Estimated by a model fitted to DFT

compound, symmetry, case, theory, remark, result
cubic Sc2O3, Ia-3, Be on Sc's site next to a vacancy of Sc, ML-estimated DFT-HSE06, -, "binding energy Eb (Be_Sc′ + V_Sc′′′ → (Be_Sc–V_Sc)′′′′, positive if bound) -0.3 eV"
α-Al2O3, R-3c, Sn substitutional on Al paired with a F substitutional on O, estimated DFT-HSE06, -, "binding energy Eb (F_O• + Sn_Al′ → (F_O–Sn_Al)×, positive if bound) 1.39 eV"
bixbyite In2O3, -, K interstitial defect paired with a S substitutional on O, ML-DFT-HSE06, -, "binding energy Eb (S_O•• + K_i• → (S_O–K_i)•••, positive if bound) -0.54 eV"
zinc-blende GaP, F-43m, S on P's site next to Ta on Ga's site, ML-estimated DFT-HSE06, shallow levels aren't counted, (+/0) level relative to the valence band maximum 1.78 eV
cuprite Cu2O, Pn-3m, "migration of the Ar interstitial, charge state 0", estimated DFT-r2SCAN, -, migration barrier 0.3 eV
monoclinic HfO2, -, N substitutional on O paired with a Cu substitutional on Hf, estimated DFT-HSE06, shallow levels aren't counted, (2+/+) level relative to the valence band maximum 1.8 eV
Si, -, substitutional As impurity paired with a substitutional Ag impurity, ML-estimated DFT-HSE06, shallow levels aren't counted, (+/0) level relative to the valence band maximum 0.32 eV
monoclinic ZrO2, P21/c, Ba on Zr's site next to Y on Zr's site, ML-DFT-HSE06, -, "binding energy Eb (Ba_Zr• + Y_Zr′ → (Ba_Zr–Y_Zr)×, positive if bound) 0.44 eV"
β-Si3N4, P63/m, Nb on Si's site next to Si on N's site, ML-predicted DFT-HSE06, shallow levels aren't counted, (3+/2+) level relative to the valence band maximum 0.95 eV
ceria (CeO2), -, Na interstitial defect paired with a Lu substitutional on Ce, ML-estimated DFT-HSE06, shallow levels aren't counted, (+/0) level relative to the valence band maximum 0.64 eV
4H-SiC, -, vanadium substitutional on Si paired with a Ge substitutional on C, estimated DFT-HSE06, shallow levels aren't counted, (2+/+) level's depth below the conduction band minimum 3.06 eV
rhombohedral LiTaO3, R3c, "migration of the Mn interstitial, charge state +3", ML-predicted DFT-r2SCAN, -, migration barrier 1.76 eV
zircon-type ZrSiO4, I41/amd, "migration of the Sb interstitial, charge state +5", ML-estimated DFT-HSE06, -, migration barrier 2.24 eV
molybdenite (MoS2), P63/mmc, Re substitutional on Mo paired with a Mg substitutional on Mo, ML-estimated DFT-HSE06, shallow levels aren't counted, (0/-) level relative to the valence band maximum 0.18 eV
MgO, -, Ti substitutional on Mg paired with a Cl substitutional on O, ML-predicted DFT-HSE06, shallow levels aren't counted, (+/0) level relative to the valence band maximum 6.34 eV
Au, -, V_Au-mediated Pd_Au diffusion, ML-estimated DFT-r2SCAN, -, migration barrier 0.91 eV
GaN, -, "migration of the As interstitial, charge state +1", estimated DFT-r2SCAN, -, migration barrier 0.97 eV
ZnO, -, "migration of the B interstitial, charge state +1", ML-estimated DFT-r2SCAN, -, migration barrier 1.07 eV
CuAu-I ordered InGaAs2, P-4m2, "Ta substitutional on In paired with a Si substitutional on In, modeled as an ordered alloy", surrogate DFT-HSE06, -, "binding energy Eb (Fermi energy at the valence band edge, positive if bound) -0.53 eV"
zircon-type HfSiO4, -, Fe interstitial defect paired with a Na substitutional on Si, estimated DFT-HSE06, shallow levels aren't counted, (0/-) level relative to the valence band maximum 2.39 eV
rutile GeO2, P42/mnm, "migration of the Fe interstitial, charge state +3", ML-DFT-HSE06, -, migration barrier 0.72 eV
AlN, -, Sn substitutional on Al paired with an O substitutional on N, ML-DFT-HSE06, -, "binding energy Eb (O_N′ + Sn_Al′ → (O_N–Sn_Al)′′, positive if bound) 1.76 eV"
alpha-quartz SiO2, -, P substitutional on Si paired with a Cd substitutional on Si, ML-estimated DFT-HSE06, -, "binding energy Eb (Cd_Si′ + P_Si• → (Cd_Si–P_Si)×, positive if bound) 1.67 eV"
β-Ga2O3, -, Si substitutional on O paired with a S substitutional on O, ML-estimated DFT-HSE06, -, "binding energy Eb (S_O× + Si_O× → (S_O–Si_O)×, positive if bound) 0.67 eV"
Y3Al5O12, Ia-3d, "Pd migration by the interstitial mechanism, garnet, charge +1", ML-DFT-r2SCAN, -, migration barrier 0.64 eV
GaAs, -, Cu interstitial defect paired with a F substitutional on As, ML-estimated DFT-HSE06, -, "binding energy Eb (neutral pair from neutral constituents, positive if bound) 0.95 eV"
2H-WSe2, P63/mmc, N interstitial defect paired with a Zn substitutional on W, ML-DFT-HSE06, -, "binding energy Eb (Fermi energy at mid-gap, positive if bound) 1.92 eV"
C, Fd-3m, Cr interstitial defect paired with a substitutional Al impurity, surrogate DFT-HSE06, shallow levels aren't counted, (+/0) level relative to the valence band maximum 3.06 eV
rutile TiO2, P42/mnm, "V_O-mediated F_O diffusion, charge state +1", ML-estimated DFT-HSE06, -, migration barrier 1.98 eV
Ru, P63/mmc, "As migration by the vacancy mechanism, hcp, on Ru's site, paired with a vacancy of Ru", surrogate DFT-r2SCAN, -, migration barrier 1.96 eV
wurtzite BeO, P63mc, N substitutional on O paired with a Li substitutional on Be, ML-estimated DFT-HSE06, -, "binding energy Eb (Li_Be× + N_O• → (Li_Be–N_O)•, positive if bound) 1.88 eV"
Ge, -, substitutional Sb impurity paired with a substitutional O impurity, estimated DFT-HSE06, shallow levels aren't counted, (+/-) level relative to the valence band maximum 0.51 eV